Estimated by a model fitted to DFT

[estimated r2SCAN+rVV10] P3̄m1 TiSe₂ (0001)/P6₃/mmc CuS (0001) stack: ideal work of separation = 0.7 J/m^2
[estimated r2SCAN+rVV10] Al (001) on an ilmenite-type ZnTiO₃ (101̄4) substrate (remark: this method failed a lab check: a work of adhesion's change between two substrates): ideal work of separation = 1.4 J/m^2
[estimated r2SCAN+rVV10] Fm3̄m CaF₂ (111)/Cmcm InBr (010) stack: ideal work of separation = 0.2 J/m^2
[estimated r2SCAN+rVV10] P6₃/mmc V₂GaC (0001)/R3̄m Bi (011̄2) stack: ideal work of separation = 3 J/m^2
[estimated r2SCAN+rVV10] P2₁3 CoSi (111)/Pm3̄n Cr₃Si (100) stack: ideal work of separation = 4.4 J/m^2
[estimated r2SCAN+rVV10] Pm3̄m FeCo (110)/P6/mmm YGa₂ (101̄1) stack: ideal work of separation = 3.2 J/m^2
[estimated r2SCAN+rVV10] I4̄2d AgInS₂ (101)/R3̄m Cs₂O (0001) stack: ideal work of separation = 0.4 J/m^2
[estimated r2SCAN+rVV10] Pm-3m TmIn3(100) on Pnma TiSi(001): ideal work of separation = 2.2 J/m^2
[estimated r2SCAN+rVV10] Pm3̄m TmMg (110)/Fd3̄m HfMo₂ (111) stack: ideal work of separation = 3.5 J/m^2
[estimated r2SCAN+rVV10] Ama2 Sr₂SnS₄ (100)/F4̄3m AlSb (110) stack: ideal work of separation = 0.9 J/m^2
[estimated r2SCAN+rVV10] Fd3̄m ZnCr₂O₄ (100)/Fd3̄m CoAl₂O₄ (100) stack: ideal work of separation = 6 J/m^2
[estimated r2SCAN+rVV10] P4/mmm CuAu(101) on C2/c BiO2(100) (remark: this method failed a lab check: work of separation): ideal work of separation = 0.7 J/m^2
[estimated r2SCAN+rVV10] P6₃/mmc V₂GaC (0001)/Pbcn V₂C (110) stack: ideal work of separation = 4.9 J/m^2
[estimated r2SCAN+rVV10] Imm2 Cu₂GeTe₃ (010)/P6₃/mcm Zr₅Al₃C (101̄1) stack: ideal work of separation = 2.2 J/m^2
[estimated r2SCAN+rVV10] Im3̄m V (100)/Pm3̄m NdZn (110) stack: ideal work of separation = 2.9 J/m^2
[estimated r2SCAN+rVV10] Pm3̄m RuAl (110)/R3m InSe (0001) stack (remark: this method failed a lab check: work of separation): ideal work of separation = 1 J/m^2
[estimated r2SCAN+rVV10] Im-3m Li(100) on P-62m CaAgAs(10-10) (remark: this method failed a lab check: work of separation): ideal work of separation = 1.7 J/m^2
[estimated r2SCAN+rVV10] P4₂/mnm V₈N (100)/Im3̄m V (100) stack: ideal work of separation = 4.9 J/m^2
[estimated r2SCAN+rVV10] Co (0001) on a Fe2P-type Pd₂Si (101̄1) substrate (remark: this method has passed no lab check, and failed one on pairs that react): ideal work of separation = 3 J/m^2
[estimated r2SCAN+rVV10] R-3m PdCoO2(0001) on Fm-3m Li2Se(111) (remark: this method failed a lab check: work of separation): ideal work of separation = 1.7 J/m^2
[estimated r2SCAN+rVV10] P63/mmc Tb(10-10) on I4/mcm Ta2B(001): ideal work of separation = 3.7 J/m^2
[estimated r2SCAN+rVV10] P4₂/mnm MgF₂ (100)/P3̄m1 BaMg₂As₂ (101̄1) stack: ideal work of separation = 0.5 J/m^2
[estimated r2SCAN+rVV10] Pnma Ru₄Si₃ (001)/Im3̄m K (100) stack: ideal work of separation = 1.2 J/m^2
[estimated r2SCAN+rVV10] P4/nmm LaOBr (001)/P4̄3n Ag₃PO₄ (100) stack: ideal work of separation = 0.7 J/m^2